Approximate values from a learned model (not simulated directly):

Calculations on orthorhombic LaInO3(110) on an anosovite-type Ta3N5(001) substrate, coincidence cell 2 with ML-r²SCAN+rVV10 with HSE06 band edges yield a valence offset (film less substrate) of -1.6 eV.